Formula; Symmetry; Method; Remark; Maximum zone-center phonon frequency (no LO-TO splitting) [cm-1]
InZnAsSe; Pca21, no. 29; ML-r²SCAN; without LO-TO splitting; 228
KCsS; P4/nmm, no. 129; ML-r2SCAN+rVV10; without LO-TO splitting; 191
Ca2LaGaN2; F-43m; ML-r²SCAN; without LO-TO splitting; 473
LaB2P2; P4/mbm; ML-r²SCAN; without LO-TO splitting; 844
SrCuO4; P-1, no. 2; ML-r2SCAN+U; without LO-TO splitting; 1101
CdLiAs; F-43m, no. 216; ML-r²SCAN; without LO-TO splitting; 274
NbTaBa2O7; P63/mmc, no. 194; ML-r2SCANh; without LO-TO splitting; 905
P2Te2O9; Cc, no. 9; ML-r²SCAN; without LO-TO splitting; 1168
BaCr3B4O12; R32, no. 155; ML-r2SCAN+U; without LO-TO splitting; 1257
Zr3HfN4; Cmmm, no. 65; ML-r²SCAN; without LO-TO splitting; 559
PtLaSi; Pnma, no. 62; ML-r²SCAN; without LO-TO splitting; 308
CoFe3CrAs2O10; P2, no. 3; ML-HSE; without LO-TO splitting; 761